Machine-learning estimates, not calculations

At the estimated HSE06 level, O on Ge's site next to interstitial Si in zinc-blende SiGe (space group F-43m) (an ordered alloy) shows a binding energy (positive if they attract) (O_Ge(0) + Si_i(+1) → O_Ge–Si_i(+1)) of 2.9 eV. At the ML-predicted HSE06 level, Na migration by the vacancy mechanism in GaN (space group P63mc) (wurtzite, on Ga's site, paired with a vacancy of Ga, charge -5) shows a migration barrier of 2.29 eV. According to ML-estimated r2SCAN, diffusion of interstitial Cd in monoclinic Al2O3 (space group C2/m) (θ-phase, neutral charge state) has a migration barrier of 0.51 eV. At the ML-predicted HSE06 level, a C atom occupying a La lattice site adjacent to a C atom occupying a La lattice site (C(La)–C(La)) in hexagonal La2O3 shows a binding energy (positive if they attract) (Fermi level at mid-gap) of 1.2 eV. According to surrogate HSE06, a native Al interstitial adjacent to a P atom occupying an Al lattice site (Al(i)–P(Al)) in wurtzite AlN (space group P63mc) (remark: shallow levels aren't counted) has a transition level below conduction band (+2/+1) of 2.8 eV. According to ML-predicted HSE06, a Si atom occupying an O lattice site adjacent to a Mo atom occupying a Hf lattice site (Si(O)–Mo(Hf)) in m-HfO2 (remark: shallow levels aren't counted) has a transition level above valence band (+8/+6) of 1.4 eV. At the surrogate HSE06 level, a Fe interstitial adjacent to a substitutional S atom (Fe(i)–S(Si)) in diamond cubic Si (space group Fd-3m) shows a binding energy (positive if they attract) (Fermi level at the valence band's top) of -0.22 eV. At the ML-r2SCAN level, the Sn–vacancy pair moving on the C sublattice in cubic CSi (space group F-43m) (3C, 2- charge state) shows a migration barrier of 5.29 eV. According to surrogate HSE06, diffusion of interstitial S in trigonal O2Si (space group P3221) (α-quartz, 2+ charge state) has a migration barrier of 0.99 eV. According to estimated HSE06, a N interstitial adjacent to a F interstitial (N(i)–F(i)) in m-O2Zr has a binding energy (positive if they attract) (Fermi level at the host's own trapped hole's level) of 0.57 eV. According to ML-r2SCAN, Au migration by the vacancy mechanism in TaC (space group Fm-3m) (rock-salt, on Ta's site, paired with a vacancy of Ta) has a migration barrier of 4.27 eV. At the ML-estimated HSE06 level, a N atom occupying an As lattice site adjacent to a Li atom occupying a Ga lattice site (N(As)–Li(Ga)) in zinc-blende AsGa (space group F-43m) shows a binding energy (positive if they attract) (Fermi level at the conduction band's bottom) of 0.67 eV.